# A fitted model's guesses for materials that may not exist

ML-DFT (r2SCAN) gives Al2BaGeS6 [P1, no. 1] a largest electromechanical coupling k_t² of 5.85 %.

ML-DFT (r2SCAN) gives Cu2PbS3 [Cc, no. 9] a largest electromechanical coupling k_t² of 2.24 %.

ML-r²SCAN+rVV10 and r²SCAN predicts that Ca2Cd2TeSe3 [C2] has a largest electromechanical coupling k_t² of 4.19 %.

ML-DFT (r2SCAN) predicts that F22Sr5Zr3 [P2_12_12, no. 18] has a largest electromechanical coupling k_t² of 0.00 %.

ML-r²SCAN+rVV10 and r²SCAN predicts that In7S10 [R32] has a largest electromechanical coupling k_t² of 1.30 %.

ML-r²SCAN+U and HSE06 predicts that O8P2Rb2V [P4bm, no. 100] has a largest electromechanical coupling k_t² of 3.25 %.

ML-r²SCAN+rVV10 and r²SCAN gives InGaHgTe4 [I-4] a largest electromechanical coupling k_t² of 0.59 %.

ML-r²SCAN+rVV10 and r²SCAN predicts that SrBeZn6S8 [Pnn2] has a largest electromechanical coupling k_t² of 0.36 %.